Estimates, from a fitted model

Columns: ML-estimated band gap [electron volts]; ML-estimated incompressibility [GPa]; ML-estimated dielectric constant; ML-estimated thermal conductivity k [W/m·K]
CoP₂S₄ [P2₁/c]: 1.79, 26.7, 10.4, 3.71
Sn₀.₈₅In₀.₁₅O₂: 3.80, 203, 12.8, 25.3
Mg₁.₆Ba₀.₄Ge: 0.57, 47.1, 24.4, 2.66
Cl₅Pt₂Tl: 2.06, 20.9, 7.6, 1.16
H₄InLi: 4.90, 9.7, 7.7, 2.97
ZrS₀.₆₄O₁.₃₆ [P3̄m1]: 3.85, 158, 16.7, 7.6
Zn₀.₉₉Mo₀.₀₁S: 3.63, 77, 8.4, 16.0
Br₆Cr₄Te [Imm2]: 2.05, 22.0, 7.5, 1.07
Ca4Sb2S: 1.45, 45.1, 20.7, 1.51
CH₆NPdBr₃: 2.15, 12.5, 5.0, 1.32
Hg3AsS4F: 2.40, 36.5, 22.9, 0.450
Ba₃Li₆S₆Se₄W₂: 1.54, 38.2, 11.1, 1.16
Sr₂GaNb₀.₉₉Ta₀.₀₁O₆: 3.78, 162, 26.1, 3.48
Al₄K₂O₆Se: 4.71, 66, 6.9, 2.61
Al₀.₇₁Ga₀.₂₉P: 2.44, 88, 10.1, 26.8
RbDyZnSe3: 2.49, 29.0, 11.1, 1.15
Sr2ZnCu2Se2S2: 2.28, 58, 14.5, 1.20
BaGa₂SiTe₆: 1.41, 26.9, 14.3, 0.62
HgSe4SrZr [Ama2]: 2.00, 41.3, 20.0, 0.58
Ag2GeAsSe4: 1.36, 40.4, 17.6, 0.365
Ca₆CuS₅Se₃Sn: 2.20, 54, 12.0, 1.13
Na2CdSi2S6: 3.26, 28.3, 8.2, 1.21
InNa₂SbSe₄: 1.73, 31.4, 33.1, 0.64
SnH₅CI₂.₄₄Br₀.₅₆N₂: 1.71, 10.1, 7.1, 1.08
Cs₂Se₄Zn₃: 3.19, 26.3, 9.5, 0.85
Cu₁.₆₅Ag₀.₃₅ZnSnS₄ [I4̄]: 1.47, 68, 10.6, 2.42
AlPSZn: 2.86, 81, 9.3, 12.4
Cr₀.₉P₂AgBi₀.₁S₆ [P2/c]: 1.29, 29.1, 11.3, 1.57
Zn3TeSe5: 1.65, 47.3, 17.0, 1.20
NiBr₃.₀₆₈₅Cl₀.₁₆₁₅: 1.38, 21.0, 6.0, 1.31
Ag₂InTe₄Y: 0.99, 37.8, 16.2, 0.59
Cu₀.₁₆Ag₀.₈₄In₅S₈: 1.58, 67, 12.7, 2.52